Estimates from a network trained on simulations

ML-r2SCAN gives tetragonal C<sub>3</sub>Nb<sub>2</sub>Ti (I4/mmm, #139) a Fermi-level density of states of 0.315 per eV per atom.